Estimated by a model fitted to DFT

* Pm-3m NdZn(111) on Pm-3m TbHg(111): ML-predicted r²SCAN+rVV10 interface separation energy 2.96 J/m2
* CdAs2O6 (10-10) covered by W5Si3 (100): ML-predicted r²SCAN+rVV10 (remark: this method failed a lab check: work of separation) interface separation energy 2.99 J/m2